# Surrogate-model predictions for known or invented materials

| Compound | Space group | Case | Functional | Result |
|---|---|---|---|---|
| AgK₅N₂ | R3̄m, #166 | - | ML-r2SCAN+rVV10 | hole mass 3.9 mₑ |
| ordered SnTe₀.₇₅S₀.₂₅ | Pmn2₁, #31 | - | ML-r2SCAN+rVV10 | hole mass 0.145 mₑ |
| In₃TaCs₇As₅ | P1̄, #2 | - | ML-r2SCAN+rVV10 | hole mass 3.9 mₑ |
| AgBa₄F₁₀ | R3̄m, #166 | - | ML-DFT (r2SCAN) | hole mass 5.7 mₑ |
| Ge₂₂H₁₃F | P2₁, #4 | - | ML-r2SCAN+rVV10 | hole mass 0.62 mₑ |
| C₆H₁₆V₂O₇P₂Zn | P1̄, #2 | - | ML-r2SCAN+rVV10 | hole mass 20.9 mₑ |
| HfCu₂S₃ | P2₁/m, #11 | - | ML-DFT (r2SCAN) | hole mass 1.06 mₑ |
| C₈H₈DyBO₉ | P1̄, #2 | - | ML-r2SCAN+rVV10 | hole mass 8.6 mₑ |
| RhHgTlF₆ | P3̄1c, #163 | - | ML-DFT (r2SCAN) | hole mass 5.8 mₑ |
| Ca₄O₆C | P3̄, #147 | - | ML-DFT (r2SCAN) | hole mass 5.8 mₑ |
| MgAg₂GeSe₃S | P1, #1 | carriers: holes | ML-HSE06 with spin-orbit coupling where it matters, averaged at 300 K, over all directions | average effective mass of holes with the HSE06 hybrid functional 0.86 mₑ |
| Cu2WS4 | I-42m | - | ML-DFT (r2SCAN) | hole mass 1.28 mₑ |
| BeSiAs₂ | I4̄2d, #122 | - | ML-HSE06 with spin-orbit coupling where it matters, averaged at 300 K, over all directions | average effective mass of holes with the HSE06 hybrid functional 0.35 mₑ |
| ordered Ba₀.₂₅Sr₀.₇₅Y₂O₄ | P1̄, #2 | - | ML-DFT (r2SCAN) | hole mass 4.0 mₑ |
| CoNiLa₃SrO₈ | Pm, #6 | - | ML-r2SCAN+U | hole mass 1.80 mₑ |
| C12H8CuN4O2 | P-1 | - | ML-r2SCAN+rVV10 | hole mass 12.1 mₑ |
| MgCsHF₂ | P4/mmm, #123 | - | ML-DFT (r2SCAN) | hole mass 1.49 mₑ |
| ZnDyCsF₆ | Imma, #74 | - | ML-r2SCAN+U | hole mass 2.29 mₑ |
| BiBTe₃ | C222₁, #20 | - | ML-DFT (r2SCAN) | hole mass 0.56 mₑ |
| Nb₄Na₂O₁₁ | C2/c, #15 | - | ML-DFT (r2SCAN) | hole mass 4.0 mₑ |
| NdAgMgTe3 | P21/m | - | ML-r2SCAN+rVV10 | hole mass 0.51 mₑ |
| SbAsO₅ | P4/mbm, #127 | - | ML-DFT (r2SCAN) | hole mass 3.13 mₑ |
| CrBe₂RbF₈ | R3̄, #148 | - | ML-r2SCAN+U | hole mass 30.0 mₑ |
| Mn₂CrLa₆S₁₄ | P1, #1 | - | ML-DFT (r2SCAN) | hole mass 4.6 mₑ |
| LiSrScF6 | P-31c | - | ML-DFT (r2SCAN) | hole mass 16.9 mₑ |
| Ce₂LaGeN₅ | I4/mcm, #140 | - | ML-DFT (r2SCAN) | hole mass 0.99 mₑ |
| Li2V(CO3)(PO4) | P21 | - | ML-r2SCAN+U | hole mass 11.9 mₑ |
| SbNH2F2 | P21/c | - | ML-r2SCAN+rVV10 | hole mass 1.81 mₑ |
| Rb2TeCl4 | I4/mmm | - | ML-r2SCAN+rVV10 | hole mass 9.3 mₑ |
| C₄H₂₄B₂MgN₄ | P2₁2₁2, #18 | - | ML-r2SCAN+rVV10 | hole mass 7.4 mₑ |
| BeNa₂Br₄ | Pnma, #62 | - | ML-r2SCAN+rVV10 | hole mass 3.13 mₑ |
| Al₆Ba₄SeO₁₂ | I4̄3m, #217 | - | ML-DFT (r2SCAN) | hole mass 10.6 mₑ |